Estimates, from a fitted model

# ML-estimated enthalpy of formation [eV/atom]; ML-estimated bulk modulus [GPa]; ML-estimated Debye temperature [K]
RuS: -0.44 190 413
BaBi2S4: -0.92 31 188
orthorhombic TmAsS (Pnma, No. 62): -1.66 100 320
KCo(WO₄)₂: -2.07 50 284
Sc₂GeS₅: -1.53 59 350
monoclinic Gd₂GeSe₅ (P2₁/c, No. 14): -1.44 58 224
Re₀.₄W₀.₆O₃: -1.91 150 361
GaCu: -0.13 110 344